Formula, Symmetry, System, Functional, Remark, Result
Cs6Fe9O16, R32, "(02-21) surface, from the bulk band edges", ML-r2SCAN+U, -, ionization potential (IP) 4.13 eV
glassy (SiO2)0.612(BaO)0.295(Al2O3)0.093, -, -, ML-r2SCAN with HSE06's shift, a learned potential made the glass; this method failed a lab check, predicted optical gap E_opt from Tauc extrapolation 6.27 eV
glassy (B2O3)0.68(Al2O3)0.32, -, -, ML-r2SCAN meta-GGA, a learned potential made the glass, static dielectric constant ε_0 4.65
Ge1 S2, P21/c, (201) slab, ML-r2SCAN meta-GGA, -, ionization potential (IP) 6.48 eV
Ta2AlN, P63/mmc, "neutral Al vacancy, Al-rich", ML-r2SCAN meta-GGA, -, energy of formation 2.37 eV
As1 Cu4 Ge1, P-6, -, "ML-r2SCAN, quasi-harmonic to first order", -, mean linear thermal expansion coefficient at 300 K from r2SCAN 21.0 ppm/°C
glassy Ge18Sb15Te67, -, -, ML-r2SCAN+rVV10, a learned potential made the glass, modulus of elasticity in tension 21.4 GPa
O24 Pb12 Sr1 Te2, P212121, "one strontium and one tellurium atom with their lattice sites swapped, charge: 0", ML-r2SCAN meta-GGA, -, antisite pair formation energy (nearby sites) 2.80 eV